These calculated values have been blurred a little, so none is exact

We ran approximate HSE06 on the Cl_C-V_C complex in 4H-SiC (remark: Cl_C–v_C(+1) has rearranged away from the named sites; Cl_C–v_C(0) has rearranged away from the named sites) and found that its transition level above valence band (+1/0) is 2.31 eV.
When the first-neighbour pair formed by the V_Zr defect and a vacancy on the O sublattice in HfZrO4 (Pc) (an ordered alloy) is calculated with approximate HSE06 (remark: v_O–v_Zr(-6) may not be converged; v_Zr can rearrange into a lower defect), the Fermi-level-dependent binding energy at the conduction band's bottom is -0.93 eV.
We ran approximate HSE06 on Nb on Hf's site next to S on O's site in monoclinic HfO2 (remark: a level of Nb_Hf–S_O may be missing) and found that its ε(+5/+3) − E_V is 1.36 eV.
When the Ge_Al-N_O complex in α-Al2O3 is calculated with approximate HSE06, the binding energy (positive if they attract) (Ge_Al(+1) + N_O(-1) → Ge_Al–N_O(0)) is 0.97 eV.
When substitutional Al on the Zn site and an empty Zn lattice site on neighbouring sites in zinc-blende ZnTe is calculated with approximate HSE06, the binding energy of the -1 complex is 0.89 eV.
When Sc at an Al site paired with Y replacing an Al atom in wurtzite AlN (P63mc) is calculated with approximate HSE06, the binding energy (positive if they attract) (Sc_Al(0) + Y_Al(0) → Sc_Al–Y_Al(0)) is 0.05 eV.
When a nearest-neighbor pair of substitutional F on the O sublattice and Ca on the Ga site in β-Ga2O3 is calculated with approximate HSE06, the binding energy when E_F lies at mid-gap is 0.8 eV.
When the Sn_Si substitutional defect as a nearest neighbour of a single N atom replacing O in α-quartz SiO2 (P3221) is calculated with approximate HSE06 (remark: the host may rearrange around N_O–Sn_Si(+3); N_O–Sn_Si(+3) may not be converged), the binding energy for N_O(+1) + Sn_Si(0) + 2 h⁺ → N_O–Sn_Si(+3) is 1.65 eV.
When one Na atom in place of a host Mg atom immediately neighbouring the O monovacancy in rock-salt MgO is calculated with approximate HSE06, the binding energy (positive if they attract) (Na_Mg(-1) + v_O(+1) → Na_Mg–v_O(0)) is 0.9 eV.
When a vacancy left by a missing O atom as a nearest neighbour of Ti occupying one Zr site in monoclinic ZrO2 (P21/c) is calculated with approximate HSE06, the E(+2/+1) − E_VBM is 2.94 eV.
When substitutional Ga on the In sublattice diffusing with a In vacancy carrying total charge -3 in In2O3 (Ia-3) (bixbyite) is calculated with approximate HSE06, the migration enthalpy (in all three dimensions) is 2.18 eV.
We ran approximate r2SCAN on interstitially diffusing As with charge +3 in GeO2 (α-quartz) and found that its hopping barrier for long-range diffusion (along [0 1 0]) is 0.82 eV.
We ran approximate r2SCAN on As on interstitial sites with charge -1 in ZrSiO4 (zircon-type) and found that its migration energy (along [0 0 1]) is 0.75 eV.
We ran approximate HSE06 on a nearest-neighbor pair of Ti in place of one Hf atom and substitutional B on the Si sublattice in HfSiO4 (I41/amd) (remark: the host may rearrange around B_Si–Ti_Hf(+1); the host may rearrange around B_Si–Ti_Hf(+2)) and found that its E(+2/+1) − E_VBM is 0.27 eV.
We ran approximate HSE06 on the Ca_La-H_i pair in rhombohedral LaAlO3 (R-3c) and found that its binding energy associated with Ca_La(0) + H_i(+1) → Ca_La–H_i(+1) is 0.59 eV.
When B in place of one Be atom next to a F_O substitution in wurtzite BeO is calculated with approximate HSE06 (remark: B_Be–F_O can rearrange into a lower defect), the energy lowering upon pairing, B_Be(-1) + F_O(+1) → B_Be–F_O(0) is 1.62 eV.